Machine-learning estimates, not calculations

| compound | theory | remark | result |
|---|---|---|---|
| orthorhombic Cu3Sn(021) on NaCl-type ThGe(100) | ML-predicted r2SCAN+rVV10 | - | ideal work of separation (W_sep) 2.11 J/m2 |
| orthorhombic Ag2BaSnS4(010) on orthorhombic BaH2(001) | ML-predicted r2SCAN+rVV10 | - | ideal work of separation (W_sep) 0.53 J/m2 |
| ζ-Fe2N-structured Mo2C(101)–Al(001) interface | ML-predicted r2SCAN+rVV10 | this method has passed no lab check, and failed one on pairs that react | separation work 3.74 J/m2 |
| orthorhombic V2B3(010) on fcc Au(100) | ML-predicted r2SCAN+rVV10 | - | ideal work of separation (W_sep) 4.43 J/m2 |
| tetragonal MnIr(110) on L21 Co2MnAl(111) | ML-predicted r2SCAN+rVV10 | - | ideal work of separation (W_sep) 4.61 J/m2 |
| cubic Cu3NbS4(110) on cubic CsPbCl3(110) | ML-predicted r2SCAN+rVV10 | - | ideal work of separation (W_sep) 0.67 J/m2 |
| Pnnm Ti2Se(100) on Im-3m V(100) | ML-predicted r2SCAN+rVV10 | - | ideal work of separation (W_sep) 3.57 J/m2 |
| cubic LaSe(100) on L12 ThRh3(111) | ML-predicted r2SCAN+rVV10 | - | ideal work of separation (W_sep) 2.19 J/m2 |